Estimated by a model fitted to DFT

## monoclinic HfO2, nearest-neighbor pair of the Hf vacancy and substitutional Y on the Hf sublattice
surrogate HSE06 results
remark: shallow levels aren't counted
thermodynamic 0/-1 level above the valence band: 1.11 eV